Crystal & Space group & System & Functional & Result \\
\hline
AlCa$_2$Sm$_3$ & P4/mmm, tetragonal & (001)-oriented surface & ML-DFT (r2SCAN) & E$_{surf}$ 0.66 J/m^2 \\
AlGa$_2$InSe$_6$ & C2/c, monoclinic & - & ML-r2SCAN+rVV10 & hole effective mass m$_h$* 1.01 m₀ \\